Estimates, from a fitted model

# ML-estimated fundamental gap [eV]; ML-estimated Debye temperature [K]; ML-estimated ΔH_f [eV/atom]; ML-estimated atomic volume Ω [Å³]; ML-estimated incompressibility [GPa]
Ni0.4Zn0.6Se 1.10 234 -0.61 20.3 61
KAl5Cd4Se12 2.62 205 -1.0 26.3 33.0
Rb2.11Cs0.89SbS3Se 2.55 142 -1.1 34.7 15.2
AgAl0.68Ga0.32Te2 1.83 184 -0.40 29.6 42.8
Fe0.525Cu0.225Mg0.75Al1.5O4 2.72 729 -2.9 9.65 189
Zr2N2O 2.89 548 -2.4 12.31 209
Eu6TeO12 3.11 383 -3.1 13.83 154
MnC2(ON)2 4.59 344 -0.76 13.02 47.5
Rb2EuNb2Se11 1.16 155 -1.0 29.1 20.2
Sr3Ga2(PO4)4 5.81 445 -2.9 12.67 74
K4Ga2S5 3.53 233 -1.3 26.9 25.6
NaH3S2O6 6.66 340 -1.3 11.41 22.3
SrGeTe0.7W0.3O6 3.77 394 -2.1 13.68 96
Te0.92Se0.08I 1.14 123 -0.10 38.8 14.9
K3Nb2Ag3O8 3.11 237 -1.9 17.23 51
AlSbSeZn 1.76 275 -0.57 25.8 60